These calculated values have been blurred a little, so none is exact

approximate DFT-HSE06 run on α-Al₂O₃ (#167), N on the O site paired with C on the Al site finished: binding energy (positive if they attract) (C_Al(-1) + N_O(-1) → C_Al–N_O(-2)) = 2.26 eV
approximate DFT-HSE06 run on low quartz (SiO₂), S on the O site paired with C on the O site (remark: C_O–S_O(-1) has rearranged away from the named sites) finished: binding energy (positive if they attract) (C_O(-1) + S_O(0) → C_O–S_O(-1)) = 0.39 eV
approximate DFT-HSE06 run on monoclinic ZrO₂ (#14), missing O atom paired with Ta on the Zr site finished: binding energy (positive if they attract) (Fermi level at the conduction band's bottom) = 0.72 eV
approximate DFT-HSE06 run on 4H-SiC, interstitial F paired with a native C interstitial finished: binding energy (positive if they attract) (C_i(-2) + F_i(-1) → C_i–F_i(-3)) = 0.16 eV